{"compound": "S solute in hcp Co at 550 K", "method": "ML-DFT (r2SCAN)", "grain-boundary segregation free energy ΔG_seg [eV]": -0.97}
{"compound": "Sr2NF", "space_group": "R-3m", "system": "(01-15) surface, from the bulk band edges", "method": "ML-hybrid DFT (HSE06)", "ionization potential (IP) [eV]": 2.79}
{"compound": "Bi₂La₂O₇Sr", "space_group": "P3̄m1", "method": "ML-hybrid DFT (HSE06)", "predicted energy band gap [eV]": 3.25}
{"compound": "glassy ZrO₂–TeO₂–Ga₂O₃ (92.9 mol% ZrO₂, 6.1 mol% TeO₂, 1 mol% Ga₂O₃)", "method": "ML-r2SCAN+rVV10", "remark": "a learned potential made the glass", "Young's modulus (Y) [GPa]": 132}
{"compound": "Y2Nb3Ge4", "space_group": "Pnma", "method": "ML-DFT (r2SCAN)", "electron-phonon resistivity at 300 K [uOhm cm]": 90}
{"compound": "AgClO4·H2O", "space_group": "Pbca", "method": "ML-hybrid DFT (HSE06)", "clamped-ion dielectric permittivity ε(∞)": 2.57}
{"compound": "Fm-3m SrF2(110) on Fm-3m SnTe(100)", "method": "ML-r2SCAN+rVV10", "remark": "this method failed a lab check", "work per unit area to separate the interface into two free surfaces [J/m2]": 0.33}
{"compound": "ErRuGa3", "space_group": "Pm-3m", "method": "ML-DFT (r2SCAN)", "remark": "4f levels left out", "predicted energy band gap [eV]": 0.00}
{"compound": "Mg₃Ga₂O₆ (magnesium gallium oxide)", "space_group": "I4/mmm", "system": "magnesium diffusion via vacancies, ion charge: 2, path: the easiest", "method": "ML-r2SCAN on a learned potential's paths", "E_mig [eV]": 0.69}
{"compound": "ML BiOI on a Cu₃Au (111) electrode", "method": "ML-r2SCAN+rVV10 with HSE06 band edges", "remark": "this method failed a lab check", "n-type Schottky barrier [eV]": -0.45}
{"compound": "glassy Ti₀.₆₆B₀.₂Al₀.₁₄O₁.₀₅N₀.₅₂", "method": "ML-r2SCAN+rVV10", "remark": "a learned potential made the glass", "Young's modulus (Y) [GPa]": 143}
{"compound": "glassy P₇Te₉₃ (at.%)", "method": "ML-r2SCAN with HSE06's shift", "remark": "a learned potential made the glass; this method failed a lab check", "predicted optical band gap (Tauc) [eV]": 0.46}
{"compound": "Mg3MnTe4", "space_group": "P-4m2", "system": "Mn migration by the vacancy mechanism, charge: 1, path: the easiest", "method": "ML-r2SCAN on a learned potential's paths", "E_mig [eV]": 0.97}
{"compound": "YbAuZn intermetallic", "space_group": "Pnma", "system": "(101) surface plane", "method": "ML-DFT (r2SCAN)", "work function Φ [eV]": 3.06}
{"compound": "Zr₃O₄ (zirconium oxide)", "space_group": "Cmmm", "system": "(201) surface plane", "method": "ML-DFT (r2SCAN)", "r2SCAN-calculated adsorption energy E_ads for HCOO [eV]": -3.46}
{"compound": "Zn (0001)/Ni₂B (112)", "method": "ML-r2SCAN+rVV10", "remark": "this method failed a lab check", "reversible work per unit area to separate the interface into two free surfaces [J/m2]": 2.77}
{"compound": "P63/mmc Cr2AlC(10-10) on P31c Ge3N4(10-10)", "method": "ML-r2SCAN+rVV10", "remark": "this method failed a lab check", "work per unit area to separate the interface into two free surfaces [J/m2]": 2.12}
{"compound": "IrSiAsP", "space_group": "P21/c", "system": "Ir and P on each other's sites, charge: 0", "method": "ML-DFT (r2SCAN)", "swap energy ΔE_swap for two nearby atoms [eV]": 3.30}
{"compound": "KTaO₃/LaScO₃ heterostructure grown on SrTiO₃(001)", "method": "an ML model of a dielectric-dependent hybrid + SOC", "remark": "this method failed a lab check", "valence-band offset (KTaO₃ minus LaScO₃) [eV]": -0.29}
{"compound": "CaMg8Hg3Te12", "space_group": "Pnma", "method": "ML-DFT (r2SCAN)", "electronic contribution to the dielectric constant from r2SCAN": 6.15}
{"compound": "Ag₃Au₄Si₃Zr₄", "space_group": "P3₁21", "method": "ML-DFT (r2SCAN)", "shear modulus [GPa]": 52}
{"compound": "C₈H₁₈B₂NiS₂", "space_group": "P3m1", "method": "ML-r2SCAN+rVV10", "effective hole mass [mₑ]": 11.2}
{"compound": "Rb₂CuBr₄ (rubidium copper bromide)", "space_group": "P4/mmm", "method": "ML-r2SCAN+U+rVV10", "enthalpy of formation [eV per atom]": -1.31}
{"compound": "Ti8PdZn3", "space_group": "P4/mmm", "method": "ML-DFT (r2SCAN)", "predicted energy band gap [eV]": 0.00}